A fitted model's guesses for known or invented materials (not simulated directly):

Zr4PdBi2 [I4/mcm] | ML-r²SCAN | small-sphere absorption in water over the 400–700 nm range 15 μm²/μm³